{"compound": "C₁₁H₁₁NOBe₂", "space_group": "P1̄", "method": "ML-HSE06", "predicted band gap [eV]": 3.6}
{"compound": "MgNbO₃F", "space_group": "Pna2₁", "method": "ML-HSE06", "predicted band gap [eV]": 5.4}
{"compound": "Zn₂In₂GaAs₃Se₂", "space_group": "C2", "method": "ML-DD-r²SCANH with spin-orbit coupling", "predicted band gap [eV]": 1.2}
{"compound": "Mg2Be(CN2)3", "space_group": "C2/c", "method": "ML-HSE06", "predicted band gap [eV]": 4.7}